Estimated by a model fitted to DFT

We ran surrogate r2SCAN+rVV10 on Sc2C(0001)/hexagonal BN(0001) (remark: this method failed a lab check: work of separation) and found that its interface separation energy is 0.69 J/m^2.

When Ibam SiSe2(010) on Fm-3m KCl(110) is calculated with surrogate r2SCAN+rVV10, the interface separation energy is 0.2 J/m^2.

When ScSb(100)/Ti3AlN(111) is calculated with surrogate r2SCAN+rVV10, the interface separation energy is 2.31 J/m^2.

When Nb2AlC(0001)/AcH2(111) is calculated with surrogate r2SCAN+rVV10, the interface separation energy is 2.25 J/m^2.